Properties predicted by machine learning for known or invented materials

When the (101) surface of MgPtAl2O6 (P-1) is calculated with ML-DFT-r2SCAN, the ionization potential is 6.07 eV. When the junction between β-(In0.125Ga0.875)2O3 and β-Al1.25In0.5Ga0.25O3 (substrate: β-Al0.25Ga1.75O3(001)) is calculated with an ML model of a dielectric-dependent hybrid + spin-orbit coupling (remark: this method failed a lab check), the electron barrier from the first layer into the second is 0.59 eV. When Ac2SiNiOsPd3 (C2/m) is calculated with ML-DFT-r2SCAN, the shear modulus is 36.0 GPa. We ran ML-r²SCAN with HSE06 band edges on Ge on Si's site in SiB3 (Imma) (in the growth that favours it most) (remark: further charges may be stable) and found that its formation energy with Fermi level in mid gap is 0.08 eV. When Cr on Mg's site in CdMgTe2 (R3m) is calculated with ML-r²SCAN+rVV10 with HSE06 band edges (remark: further charges may be stable), the transition level above valence band (+1/0) is 0.39 eV. When La4Ti6Tl2RuRh2 (C2) is calculated with ML-DFT-r2SCAN, the plasma frequency is 1.81 eV. We ran ML-r²SCAN+rVV10 on cubic Y2O3(110) deposited on orthorhombic GeAsSe(001), lattice match 2 (remark: this method failed a lab check) and found that its work of separation is 0.41 J/m². When the point defect O(P) in IrP2 (P21/c) (at the chemical potential limit most favorable to the defect) is calculated with ML-r²SCAN with HSE06 band edges (remark: further charges may be stable), the formation energy with Fermi level in mid gap is 1.74 eV. We ran ML-r²SCAN+rVV10 on amorphous 87TiO2·13MgO (remark: a learned potential made the glass) and found that its Young's modulus is 124 GPa. When Pd2Rh3Ir2B4 (Fmmm) is calculated with ML-DFT-r2SCAN, the predicted band gap is 0.00 eV. When Li2ZnI3Br (Pmn21) is calculated with ML-r²SCAN+rVV10, the hole mass is 1.43 m_e. When crystalline RhW/SiO2 is calculated with ML-DFT-r2SCAN (remark: a learned potential made the glass), the unrelaxed work of separation is 1.29 J/m². When monolayer HfS2 on NbC(100) is calculated with ML-r²SCAN+rVV10 with HSE06 band edges (remark: this method failed a lab check), the electron barrier is 0.25 eV. When Rb8CuAg3F22 (P4/mbm) is calculated with ML-DFT-r2SCAN, the static dielectric constant is 7.1. When the (10-10) surface of La8Ti4Co6Ru3 (P321) is calculated with ML-DFT-r2SCAN, the surface energy is 1.04 J/m2. We ran ML-r²SCAN+rVV10 with HSE06 band edges on the hexagonal LaCu2(10-11)/cubic K2O(111) contact (remark: this method failed a lab check) and found that its electron barrier is 1.15 eV. When Ga4Fe2O9 (P21/c) is calculated with ML-r²SCAN+rVV10, the bulk modulus is 189 GPa. We ran ML-HSE06 + spin-orbit coupling on the junction between AlAs and In0.625Al0.3125Ga0.0625P (substrate: ZnSe(001)) (remark: this method failed a lab check) and found that its hole barrier from the first layer into the second is 0.05 eV. We ran ML-r²SCAN and r²SCAN+rVV10 on C3H5LiO2 (P21/c) and found that its static dielectric constant is 3.62. When a (211)-oriented surface of MgZnTe8Pd10 (I4/mmm) is calculated with ML-DFT-r2SCAN, the work function is 4.81 eV. We ran ML-r²SCAN+rVV10 with HSE06 band edges on orthorhombic GeSe(100) on tetragonal CuGaS2(110) and found that its valence offset (film less substrate) is 0.34 eV. We ran ML-DFT-r2SCAN on B5GeSe2 (I4/mmm) and found that its bulk modulus is 48.5 GPa. We ran ML-r²SCAN+rVV10 on the Fe(110)/MgB2(10−11) interface (remark: this method failed a lab check) and found that its work of separation is 3.50 J/m². We ran ML-r²SCAN+rVV10 on a (001)-oriented surface of Y4IrO2S (P2/m) and found that its surface energy is 1.21 J/m2. We ran ML-r²SCAN with HSE06 band edges on the point defect Cl(Cs) in CsClO4 (Pnma) (remark: further charges may be stable) and found that its transition level above valence band (0/-1) is 4.82 eV. We ran an ML model of a learned potential on amorphous 61.7SiO2·31.9TiO2·6.4Ta2O5 and found that its density is 3.18 g/cm³. When amorphous In45Al29Sn21Zn5 oxide is calculated with ML-r²SCAN+rVV10 (remark: a learned potential made the glass), the formation energy is -2.16 eV/atom. We ran ML-r²SCAN+U+rVV10 on Nd2Mo2O7 (I41/a) and found that its electron effective mass is 1.59 m_e. When Tl vacancy diffusion in Tl2MoO6 (I41/a) (ion charge: 3, path: the easiest) is calculated with ML-HSE06 on a learned potential's paths, the migration barrier is 1.33 eV. We ran ML-r²SCAN+rVV10 on orthorhombic Pt2Ge3(001) deposited on rhombohedral Y6WO12(11-20) (remark: this method failed a lab check) and found that its work of separation is 1.24 J/m². When LaIr2Ag4 (I4/mmm) is calculated with ML-DFT-r2SCAN, the plasma frequency is 3.93 eV. When PbTi3O8 (Immm) is calculated with ML-G0W0 with spin-orbit coupling, the predicted band gap is 2.81 eV.